Surrogate-model predictions

crystal & method & remark & work of separation [J/m²] \\
\hline
YPt2(110)/Bi2In4S9(100) junction & ML-estimated r2SCAN+rVV10 & this method failed a lab check: work of separation & 1.24 \\
Ni3Sn4(001)/InGaAs2(100) [zincblende (110)] junction & ML-estimated r2SCAN+rVV10 & this method failed a lab check: work of separation & 1.24 \\
Tm(0001)/CdZnTe2(112) [zincblende (110)] junction & ML-estimated r2SCAN+rVV10 & this method failed a lab check: work of separation & 1.93 \\
TiSe2(0001)/PtGe(101) junction & ML-estimated r2SCAN+rVV10 & - & 0.82 \\
P-3m1 CaMg2Bi2(0001) on I4/mmm Rb2HgO2(101) & ML-estimated r2SCAN+rVV10 & - & 0.68 \\
Tl(0001) on RuO2(110) (rutile type) & ML-estimated r2SCAN+rVV10 & this method has passed no lab check, and failed one on pairs that react & 1.36 \\
NbRh3(100)/V8N(100) junction & ML-estimated r2SCAN+rVV10 & - & 5.59 \\
Ti8C5(01-12)/CoGa3(001) junction & ML-estimated r2SCAN+rVV10 & - & 3.09 \\
TbAs(100)/NbSi2(0001) junction & ML-estimated r2SCAN+rVV10 & - & 1.71 \\
Ta3N5(001)/ScTaO4(110) junction & ML-estimated r2SCAN+rVV10 & - & 2.17 \\
Co2FeAl(110)/SrF2(110) junction & ML-estimated r2SCAN+rVV10 & this method failed a lab check: work of separation & 0.68 \\
PtIn2(110)/CuSe2(010) junction & ML-estimated r2SCAN+rVV10 & - & 1.17 \\
P63/mmc Dy(0001) on P213 FeSi(100) & ML-estimated r2SCAN+rVV10 & this method failed a lab check: work of separation & 3.77 \\
P6/mmm NbAu2(11-20) on P-6m2 NbN(10-10) & ML-estimated r2SCAN+rVV10 & - & 2.56 \\
Y(0001) on Sr-terminated SrZrO3(010) (orthorhombic perovskite type) & ML-estimated r2SCAN+rVV10 & this method failed a lab check: a work of adhesion's change between two substrates & 1.48 \\
Rb2SnCl6(110)/Rb2PtCl6(110) junction & ML-estimated r2SCAN+rVV10 & - & 0.37 \\